A fitted model's guesses for known or invented materials (not first-principles results):

At the ML-r²SCAN with HSE06 band edges level, PtIn2 in contact with BeTe (001) (remark: this method failed a lab check) shows an n-SBH of 1.8 eV.